ML estimates.

Task: estimate the ML-r2SCAN result for CrNi2Zn2 (space group P4/nmm).
Answer: lowest energy among non-FM spin configurations, referenced to FM -114 meV per magnetic atom

Task: estimate the ML-HSE06 result for Ga2In3Sb3Te3 (space group P1).
Answer: estimated lowest direct bandgap 0.9 eV